Surrogate-model predictions

crystal & case & method & activation energy for migration [eV] \\
\hline
α-Al2O3 & 0 state of Ru interstitial & ML-estimated r2SCAN & 2.46 \\